Estimates for ideal, clean interfaces

With surrogate r²SCAN+rVV10, we obtain for CoGe (100) [C2/m] on Os (0001) [P6_3/mmc] a work of separation per unit area of 4 J/m².
Calculations on Fm-3m Cu(111) on I41/amd YSi2(103) with surrogate r²SCAN+rVV10 yield a work of separation per unit area of 2.4 J/m².
With surrogate r²SCAN+rVV10, we obtain for Nb(110) on SrSnO3(001) (orthorhombic perovskite structure) (remark: this method failed a lab check: a work of adhesion's change between two substrates) an interface separation energy of 3.9 J/m².
With surrogate r²SCAN+rVV10, we obtain for NaCl (110) [Fm-3m] on CuBr (110) [F-43m] a work of separation per unit area of 0.5 J/m².
Calculations on PtSb (10-10) [P6_3/mmc] on AuSn (10-11) [P6_3/mmc] with surrogate r²SCAN+rVV10 yield a work of separation per unit area of 1.2 J/m².
Calculations on In (001) [I4/mmm] on LaRh (001) [Cmcm] with surrogate r²SCAN+rVV10 yield a work of separation per unit area of 2.1 J/m².
With surrogate r²SCAN+rVV10, we obtain for LaRh (001) [Cmcm] on PdHg (111) [P4/mmm] a work of separation per unit area of 2.5 J/m².
With surrogate r²SCAN+rVV10, we obtain for PdSi (101) [Pnma] on AlPO4 (0001) [P3_121] (remark: this method failed a lab check: work of separation) a work of separation per unit area of 1.1 J/m².